Machine-learning estimates for materials that may not exist.

When TaF in Cmcm is calculated with ML-r2SCAN, the room-temperature resistivity is 54 uOhm cm.
When GaAs/Al0.1875Ga0.8125P on ZnSe(001) is calculated with ML-HSE06 + spin-orbit coupling (remark: this method failed a lab check), the valence-band offset (first layer minus the second layer) is 0.43 eV.
When RhNi$_2$ in #205 is calculated with ML-HSE06, the predicted energy band gap is 0.00 eV.
We ran ML-r2SCAN+rVV10 on a (101) slab of MgHg$_2$ZnSe$_4$ in #121 and found that its ionization potential is 5.95 eV.